* a-Ga35Ge13Se38S14 (at.%): ML-r²SCAN+D3 (remark: a learned potential made the glass) formation energy per atom (ΔEf) -0.5 eV per atom
* a-SiO2–Y2O3–La2O3 (81 mol% SiO2, 13.7 mol% Y2O3, 5.4 mol% La2O3): ML-r2SCAN (remark: a learned potential made the glass) formation energy per atom (ΔEf) -3.2 eV per atom
* amorphous Ge12Si7S4Te77: ML-r²SCAN+D3 (remark: a learned potential made the glass) formation energy per atom (ΔEf) 0.1 eV per atom
* a-Ge30As19S51 (at.%): ML-r²SCAN+D3 (remark: a learned potential made the glass) formation energy per atom (ΔEf) -0.2 eV per atom